Surrogate-model predictions

formula, theory, remark, work of separation [J/m²]
kesterite-type CZTS(100)/orthorhombic cobalt sulfarsenide (100), ML-estimated r2SCAN+rVV10, -, 0.92
P63mc MoN(10-11) on P63/m Si3N4(10-10), ML-estimated r2SCAN+rVV10, this method failed a lab check: work of separation, 3.8
hexagonal LiPd(0001)/bct indium(101), ML-estimated r2SCAN+rVV10, -, 2.28
hexagonal LaZn₅(0001)/tetragonal CuAu(001), ML-estimated r2SCAN+rVV10, -, 3.28
cubic platinum diphosphide (100)/tetragonal PZT 50/50 (110) [perovskite (100)], ML-estimated r2SCAN+rVV10, -, 1.3
tetragonal molybdenum dioxide (100)/orthorhombic ScAlN₂(110) [wurtzite (10-10)], ML-estimated r2SCAN+rVV10, this method failed a lab check: work of separation, 2.24
rhombohedral B₁₃C₂(011̄5)/CrB-type nickel monoboride (010), ML-estimated r2SCAN+rVV10, -, 2.82
calcium(111) on top of molybdenum disilicide (110), ML-estimated r2SCAN+rVV10, "this method has passed no lab check, and failed one on pairs that react", 1.97
tetragonal barium molybdate (101)/chalcopyrite copper aluminum ditelluride (110), ML-estimated r2SCAN+rVV10, -, 0.29
hexagonal cadmium(101̄0)/tetragonal Hf₂Ge(112), ML-estimated r2SCAN+rVV10, -, 2.42
hexagonal samarium(0001)/hexagonal vanadium diboride (101̄2), ML-estimated r2SCAN+rVV10, -, 3.68
orthorhombic chrome carbide (100)/cubic lead titanate (100), ML-estimated r2SCAN+rVV10, this method failed a lab check: work of separation, 2.85